Estimates, from a fitted model

For each compound: ML-estimated volume per atom [Å³/atom]; ML-estimated thermal conductivity [W/(m K)]; ML-estimated enthalpy of formation from the elements [eV per atom]; ML-estimated Debye temperature [K]
RbInSb2Te5 is 35.4 0.470 -0.38 140
P-1 Ag4I2NOPbSi5 is 22.3 0.83 -0.25 180
Ga2SnS is 24.6 3.34 -0.38 270
Co8C20O19 is 15.49 5.7 -0.66 340
BaCuO is 20.7 1.86 -1.6 250
TbAl4B2W is 14.53 17.5 -0.40 520
Na3BeCl5 is 22.4 1.28 -2.0 270
Rb2Si3GeO9 is 13.75 2.12 -2.8 510